Surrogate-model predictions (not calculations)

Compound, Functional, Remark, Work per unit area to separate the interface without relaxation [J m-2]
Co3Pb/amorphous ZrO2, ML-r2SCAN meta-GGA, a learned potential made the glass, 0.21
crystalline TcW on amorphous ZrO2, ML-r2SCAN meta-GGA, a learned potential made the glass, 2.93
crystalline Mo3AlN4 on amorphous ZrO2 with 4.5 O/nm² between them, ML-r2SCAN meta-GGA, a learned potential made the glass, 4.46
Au3Cd/amorphous Al2O3, ML-r2SCAN meta-GGA, a learned potential made the glass, 0.70
Cd3Pt/amorphous SiO2, ML-r2SCAN meta-GGA, a learned potential made the glass, 0.22
"crystalline TaTiN2/amorphous HfO2, with 7 O/nm² at the interface", ML-r2SCAN meta-GGA, a learned potential made the glass, 4.74
Ca3Si/amorphous SiO2, ML-r2SCAN meta-GGA, a learned potential made the glass, 2.85
RuAl/amorphous Al2O3, ML-r2SCAN meta-GGA, a learned potential made the glass, 1.94
"Bi3Pt/amorphous ZrO2, with 4.5 O/nm² at the interface", ML-r2SCAN meta-GGA, a learned potential made the glass, 2.08
FeMo/amorphous HfO2, ML-r2SCAN meta-GGA, a learned potential made the glass, 2.77
Zr3Os/amorphous ZrO2, ML-r2SCAN meta-GGA, a learned potential made the glass, 3.86
crystalline NiW on amorphous HfSiO4 with 4.5 O/nm² between them, ML-r2SCAN meta-GGA, a learned potential made the glass, 1.52
WIn/amorphous HfO2, ML-r2SCAN meta-GGA, a learned potential made the glass, 0.59
"largely disordered Sc3Ir/amorphous Al2O3, with 7 O/nm² at the interface", ML-r2SCAN meta-GGA, a learned potential made the glass, 3.12
PtTl on amorphous ZrO2 with 4.5 O/nm² between them, ML-r2SCAN meta-GGA, a learned potential made the glass, 2.02
largely disordered MgRu on amorphous HfSiO4 with 7 O/nm² between them, ML-r2SCAN meta-GGA, a learned potential made the glass, 2.91